Surrogate-model predictions

surrogate DFT-HSE06 run on 4H-silicon carbide, arsenic-vacancy pair (As_C–V_C) finished: binding energy (positive if they attract) (As_C(+1) + v_C(-2) → As_C–v_C(-1)) = 2.11 eV
estimated DFT-HSE06 run on α-stannous oxide, carbon-chlorine pair (C_Sn–Clᵢ) finished: binding energy (positive if they attract) (Fermi level at the valence band's top) = 1.03 eV
estimated DFT-HSE06 run on AlN (aluminum nitride), tungsten-tungsten pair (W_Al–W_Al) finished: binding energy (positive if they attract) (between neutral defects) = 1.07 eV
estimated DFT-HSE06 run on bixbyite In2O3 (Ia-3), P on O's site next to Si on In's site finished: binding energy (positive if they attract) (between neutral defects) = 1.83 eV
estimated DFT-HSE06 run on h-boron nitride (P6₃/mmc), silicon-titanium pair (Si_B–Ti_B) finished: binding energy (positive if they attract) (between neutral defects) = 1 eV
estimated DFT-HSE06 run on HfZrO₄ (HZO) (Pc), bromine-tantalum pair (Br_O–Ta_Hf), modeled as an ordered alloy finished: binding energy (positive if they attract) (Fermi level at the conduction band's bottom) = 0.8 eV
ML-DFT-HSE06 run on alpha-aluminum oxide, beryllium-hafnium pair (Be_Al–Hf_Al) finished: binding energy (positive if they attract) (Be_Al(-1) + Hf_Al(0) → Be_Al–Hf_Al(-1)) = 0.4 eV
surrogate DFT-HSE06 run on monoclinic zirconium dioxide, silicon-hydrogen pair (Si_Zr–Hᵢ) finished: binding energy (positive if they attract) (Fermi level at the host's own trapped hole's level) = 0.12 eV
surrogate DFT-HSE06 run on zinc-blende InP (F-43m), O on P's site next to interstitial Ni finished: binding energy (positive if they attract) (between neutral defects) = 0.44 eV
ML-DFT-HSE06 run on wurtzite ZnO (P63mc), Ta on Zn's site next to interstitial Zn finished: binding energy (positive if they attract) (Ta_Zn(+1) + Zn_i(+2) + 2 e⁻ → Ta_Zn–Zn_i(+1)) = 0.11 eV
surrogate DFT-HSE06 run on β-gallium(III) oxide (C2/m), magnesium-gallium pair (Mg_Ga–Gaᵢ) finished: binding energy (positive if they attract) (Mg_Ga(-1) + Ga_i(+3) → Mg_Ga–Ga_i(+2)) = 2 eV
ML-DFT-HSE06 run on HfO2 (Pca21), vacancy of O next to interstitial Cu finished: binding energy (positive if they attract) (v_O(0) + Cu_i(+1) → v_O–Cu_i(+1)) = 1.46 eV
estimated DFT-HSE06 run on quartz (silicon dioxide) (P3₂21), silver-calcium pair (Ag_Si–Ca_Si) finished: binding energy (positive if they attract) (between neutral defects) = 2.78 eV
estimated DFT-HSE06 run on InGaZnO₄ (IGZO) (P2/m), aluminum-boron pair (Al_In–B_In), modeled as an ordered alloy finished: binding energy (positive if they attract) (Al_In(0) + B_In(0) → Al_In–B_In(0)) = 0.08 eV
ML-predicted DFT-HSE06 run on 2H-molybdenum disulphide (P6₃/mmc), calcium-phosphorus pair (Ca_Mo–P_S) finished: binding energy (positive if they attract) (Ca_Mo(0) + P_S(-1) → Ca_Mo–P_S(-1)) = 0.82 eV
ML-predicted DFT-HSE06 run on MgO (magnesia), oxygen-manganese pair (O_Mg–Mnᵢ) finished: binding energy (positive if they attract) (between neutral defects) = 3.9 eV
ML-DFT-HSE06 run on GaAs (gallium(III) arsenide), lutetium-scandium pair (Lu_Ga–Sc_Ga) finished: binding energy (positive if they attract) (between neutral defects) = -0.02 eV
ML-DFT-HSE06 run on cuprite copper(I) oxide, hydrogen-nitrogen pair (Hᵢ–Nᵢ) finished: binding energy (positive if they attract) (between neutral defects) = 1.7 eV
ML-DFT-HSE06 run on GaN (gallium(III) nitride), yttrium-vacancy pair (Y_Ga–V_N) finished: binding energy (positive if they attract) (between neutral defects) = 0.85 eV
ML-DFT-HSE06 run on Ge (germanium), zinc-iron pair (Zn_Ge–Feᵢ) finished: binding energy (positive if they attract) (between neutral defects) = 1.51 eV
ML-predicted DFT-HSE06 run on Si₂N₂O (disilicon dinitride oxide) (Cmc2₁), carbon-phosphorus pair (C_Si–P_O) finished: binding energy (positive if they attract) (C_Si(0) + P_O(0) → C_Si–P_O(0)) = 1.66 eV
ML-DFT-HSE06 run on zinc-blende SiGe, silver-tin pair (Ag_Si–Sn_Ge), modeled as an ordered alloy finished: binding energy (positive if they attract) (Ag_Si(-1) + Sn_Ge(0) → Ag_Si–Sn_Ge(-1)) = 0.2 eV
ML-estimated DFT-HSE06 run on beta-Si3N4 (P63/m), interstitial K next to interstitial O finished: binding energy (positive if they attract) (Fermi level at the conduction band's bottom) = 0.24 eV
ML-estimated DFT-HSE06 run on rutile germania, tantalum-nitrogen pair (Ta_Ge–Nᵢ) finished: binding energy (positive if they attract) (between neutral defects) = 2.25 eV